Rough figures, taken from calculations and perturbed at random

formula & symmetry & system & method & remark & result \\
\hline
β-Si3N4 & - & vacancy of Si next to interstitial O & approximate HSE06 & the host may rearrange around v_Si–O_i(-5); v_Si–O_i(-5) may not be converged; the host may rearrange around v_Si–O_i(-6); v_Si–O_i(-6) may not be converged; v_Si–O_i can rearrange into a lower defect & transition level above valence band (-5/-6) 3.89 eV \\
α-Al2O3 & - & Zn on the Al site next to the Al vacancy & approximate HSE06 & Zn_Al–v_Al(0) can rearrange into a lower defect; Zn_Al–v_Al can rearrange into a lower defect; the host may rearrange around v_Al(+1); v_Al can rearrange into a lower defect & binding energy of the complex formed via Zn_Al(-1) + v_Al(+1) → Zn_Al–v_Al(0) 0.37 eV \\
monoclinic HfO2 & - & substitutional Si on the Hf sublattice beside a N atom occupying an O site & approximate HSE06 & N_O–Si_Hf(+4) has rearranged away from the named sites & location of ε(+4/+3) above the valence band edge 0.9 eV \\
baddeleyite (ZrO2) & - & Ge on Zr's site next to Ge on Zr's site & approximate HSE06 & - & transition level above valence band (0/-2) 3.38 eV \\
BeO & - & In_i^+1, wurtzite & approximate r2SCAN & - & migration barrier (in all three dimensions) 2.35 eV \\
C-type Sc2O3 & - & vacant O site with F at a site normally held by O as its nearest neighbour & approximate HSE06 & - & thermodynamic charge transition level (+1/0) from the valence band 5.06 eV \\
bixbyite In2O3 & - & nearest-neighbour configuration of substitutional F on the O site and N at a site normally held by O & approximate HSE06 & - & distance of the +2/+1 level below the conduction band 1.72 eV \\
alpha-SnO & P4/nmm & In_Sn-V_Sn complex & approximate HSE06 & - & location of ε(-1/-3) above the valence band edge 0.29 eV \\